Estimates for ideal, clean interfaces

NiSi₂(111) on a NbAs₂(201̄) substrate / surrogate r²SCAN+rVV10 / work of separation: 1.81 J/m²
P-3m1 Ag2BaS2(0001) on P63/m Si3N4(0001) / surrogate r²SCAN+rVV10 / work of separation: 1.55 J/m²